crystal & symmetry & system & theory & remark & result \\
\hline
Nb4N5 on AlAs(110) & - & - & ML-r2SCAN meta-GGA & - & interfacial energy 1.53 J m⁻² \\
MgAl2O4(001) (spinel type)–Cu(111) interface & - & - & ML-r²SCAN+rVV10 with HSE06 band edges & - & n-type barrier height 3.35 eV \\
Al0.875Ga0.125As0.6875P0.3125/CdSSe (62.5% Se) interface (substrate: Al0.375Ga0.625As(001)) & - & - & ML-HSE06 + SOC & this method failed a lab check & valence-band offset (first layer minus the second layer) 0.37 eV \\
NaBeSb(0001) surface & P63/mmc, hexagonal & - & ML-r2SCAN meta-GGA & - & ionization energy 2.10 eV \\
F-43m ScPdSb(110) on Pm-3m SrTiO3(110), fit 2 & - & - & ML-r²SCAN+rVV10 with HSE06 band edges & - & valence-band offset (film minus the substrate) 3.36 eV \\
Al4Ga2N(103) surface & I41/amd, tetragonal & - & ML-r2SCAN meta-GGA & - & γ_surf 0.92 J m⁻² \\
Ba2Zr2CuGeMoPt8 & P4/mmm, tetragonal & - & ML-r2SCAN meta-GGA & - & bulk modulus B 119 GPa \\
monoclinic LaVO4(011)/SiO2(100) [P41212] junction & - & - & ML-r²SCAN+rVV10 with HSE06 band edges & - & valence-band offset (film minus the substrate) 0.42 eV \\
Ac2TiGaSe5(0001) surface & P31m, trigonal & - & ML-r²SCAN+rVV10 & - & ionization energy 4.48 eV \\
CaSeO4 & Pnma & (011) surface, from the bulk band edges & ML-r2SCAN meta-GGA & - & ionization energy 7.59 eV \\
Sr2W3Re & R-3m & (10-17) surface & ML-DFT-LDA & - & work function φ 2.88 eV \\
Y8Ge2Sb5Se11 & P4/m & - & ML-HSE06 hybrid DFT & - & estimated band gap 0.00 eV \\
Ti2Te(001) surface & P4/nmm, tetragonal & - & ML-r2SCAN meta-GGA & - & DFT-r2SCAN adsorption energy of atomic oxygen 0.21 eV \\
InGaP (31.25% In)/In0.6875Al0.3125As0.875Sb0.125 interface (substrate: InAs(110)) & - & - & ML-HSE06 + SOC & this method failed a lab check & conduction-band offset (second layer minus the first layer) 0.14 eV \\
La0.5Y0.5Al0.75In0.25O3/Sr0.5Pb0.5SnO3 interface (substrate: KNbO3(001)) & - & - & an ML model of a dielectric-dependent hybrid + SOC & this method failed a lab check & valence-band offset (first layer minus the second layer) -0.64 eV \\
Rb4PaO5 & I4 & - & ML-HSE06 hybrid DFT & - & estimated band gap 0.00 eV \\
Ca6LaPt3 & P63mc & (10-10) surface & ML-r2SCAN meta-GGA & - & work function φ 2.70 eV \\
ErZn12/CdS(10-10) interface & - & - & ML-r2SCAN meta-GGA & - & interfacial energy 0.17 J m⁻² \\
W2C(111) (ζ-Fe2N type)–Pd(001) interface & - & - & ML-r²SCAN+rVV10 & this method failed a lab check & W_sep 4.18 J m⁻² \\
Al0.75Ga0.25As0.25Sb0.75/Al0.6875Ga0.3125As on GaAs(001) & - & - & ML-HSE06 + SOC & this method failed a lab check & valence-band offset (first layer minus the second layer) 1.03 eV \\
Cs2RhO3 & Immm, orthorhombic & - & ML-r2SCAN meta-GGA & without LO-TO splitting & maximum zone-center phonon frequency (no LO-TO splitting) 722 1/cm \\
HoScPd(110) surface & Pnma, orthorhombic & - & ML-r2SCAN meta-GGA & - & work function φ 3.36 eV \\
Zn3Be/a-ZrO2 interface & - & - & ML-r2SCAN meta-GGA & a learned potential made the glass; this method failed a lab check & Φm,eff 3.81 eV \\
GaSi3N5 & Pna21 & - & ML-r2SCAN meta-GGA & - & average linear thermal expansivity at room temperature 2.2 10⁻⁶/K \\
BaWO4(001) (scheelite type)–Sc(0001) interface & - & - & ML-r²SCAN+rVV10 & this method failed a lab check & W_sep 1.83 J m⁻² \\
fcc Al(100) contact on cubic CsH(100) & - & - & ML-r²SCAN+rVV10 with HSE06 band edges & this method failed a lab check & n-type barrier height 2.43 eV \\
SnInOx glass (Sn:In = 66:34) & - & - & ML-r²SCAN+rVV10 & a learned potential made the glass & ρ 6.69 g/cm3 \\
C13H13Th3O4 & P-1 & - & ML-HSE06 hybrid DFT & - & estimated band gap 4.04 eV \\
As0.62Se0.38 glass & - & - & ML-r²SCAN+rVV10 & a learned potential made the glass & formation energy 0.03 eV atom⁻¹ \\
ScP/β-Ga2O3(001) interface & - & - & ML-r2SCAN meta-GGA & - & interfacial energy -1.32 J m⁻² \\
Rb2TiAs2 & Ibam & - & ML-r²SCAN+rVV10 & - & me* 1.71 m0 \\
NaSnSbBr6 & P42nm, tetragonal & - & ML-HSE06+D3 & - & estimated band gap 2.22 eV \\